Task: estimate the ML-r²SCAN+rVV10 result for the C10H21NO3(010) surface in P2_1.
Answer: ionization energy 5.45 eV